These calculated values have been blurred a little, so none is exact

| compound | symmetry | case | theory | remark | result |
|---|---|---|---|---|---|
| HfO2 | - | Si atom at an interstitial site [0], polar orthorhombic | approximate r2SCAN | - | migration barrier (along [0 0 1]) 1.15 eV |
| wurtzite GaN | P63mc | nearest-neighbour configuration of the Be_Ga substitutional defect and the Ga vacancy | approximate HSE06 | Be_Ga–v_Ga can rearrange into a lower defect | defect-pair binding energy for Be_Ga(-1) + v_Ga(-1) → Be_Ga–v_Ga(-2) -0.18 eV |
| monoclinic ZrO2 | - | complex of a C_O substitution and a vacant O site | approximate HSE06 | - | location of ε(-1/-2) above the valence band edge 4.46 eV |
| α-Al2O3 | - | C on Al's site next to interstitial O | approximate HSE06 | - | binding energy (positive if they attract) (between neutral defects) 2.85 eV |
| diamond cubic Si | - | nearest-neighbour pair of the O_i defect and Ge occupying one Si site | approximate HSE06 | - | binding energy (positive if they attract) (Ge_Si(0) + O_i(0) → Ge_Si–O_i(0)) -0.11 eV |